Neural-network predictions for possibly hypothetical materials (not simulated directly).

| Compound | Method | Remark | ΔVT [V] |
|---|---|---|---|
| a-SiO2/a-HfO2 interface with Ag–Ge oxide interlayer (cation ratio 50:50) | ML-r²SCAN | a learned potential made the glass; this method failed a lab check; the HfO2 is largely crystalline | -0.71 |
| a-SiO2/a-HfO2 interface with Pb–Th oxide interlayer (cation ratio 75:25) | ML-r²SCAN | a learned potential made the glass; this method failed a lab check; the HfO2 is largely crystalline | -0.74 |
| amorphous SiO2/HfO2 with an oxide layer of 50% Sr and 50% V | ML-r²SCAN | a learned potential made the glass; this method failed a lab check; the HfO2 is largely crystalline | -0.62 |
| a-SiO2/a-HfO2 interface with Ti–La oxide interlayer (cation ratio 50:50) | ML-r²SCAN | a learned potential made the glass; this method failed a lab check; the HfO2 is largely crystalline | -0.35 |
| amorphous SiO2/HfO2 with an oxide layer of 75% Te and 25% Tl | ML-r²SCAN | a learned potential made the glass; this method failed a lab check; the HfO2 is largely crystalline | -0.97 |
| a-SiO2/a-HfO2 interface with Cs–Sr oxide interlayer (cation ratio 75:25) | ML-r²SCAN | a learned potential made the glass; this method failed a lab check; the HfO2 is largely crystalline | -2.06 |
| amorphous SiO2/HfO2 with an oxide layer of 75% Ho and 25% In | ML-r²SCAN | a learned potential made the glass; this method failed a lab check; the HfO2 is largely crystalline | -0.28 |
| amorphous SiO2/HfO2 with an oxide layer of 75% Be and 25% Ge | ML-r²SCAN | a learned potential made the glass; this method failed a lab check; the HfO2 is largely crystalline | 0.13 |
| a-SiO2/a-HfO2 interface with Ho–Pa oxide interlayer (cation ratio 75:25) | ML-r²SCAN | a learned potential made the glass; this method failed a lab check; the HfO2 is largely crystalline | -0.22 |
| a-SiO2/a-HfO2 interface with Li–Ti oxide interlayer (cation ratio 75:25) | ML-r²SCAN | a learned potential made the glass; this method failed a lab check; the HfO2 is largely crystalline | -0.78 |
| amorphous SiO2/HfO2 with an oxide layer of 50% Ge and 50% Ra | ML-r²SCAN | a learned potential made the glass; this method failed a lab check; the HfO2 is largely crystalline | -0.78 |
| a-SiO2/a-HfO2 interface with Al–Ba oxide interlayer (cation ratio 50:50) | ML-r²SCAN | a learned potential made the glass; this method failed a lab check; the HfO2 is largely crystalline | -0.74 |
| a-SiO2/a-HfO2 interface with Sr–Zr oxide interlayer (cation ratio 75:25) | ML-r²SCAN | a learned potential made the glass; this method failed a lab check; the HfO2 is largely crystalline | -0.95 |
| amorphous SiO2/HfO2 with an oxide layer of 75% Sm and 25% Yb | ML-r²SCAN | a learned potential made the glass; this method failed a lab check; the HfO2 is largely crystalline | -0.44 |
| a-SiO2/a-HfO2 interface with Rb–Nb oxide interlayer (cation ratio 75:25) | ML-r²SCAN | a learned potential made the glass; this method failed a lab check; the HfO2 is largely crystalline | -1.65 |
| a-SiO2/a-HfO2 interface with Ga–B oxide interlayer (cation ratio 75:25) | ML-r²SCAN | a learned potential made the glass; this method failed a lab check; the HfO2 is largely crystalline | 0.10 |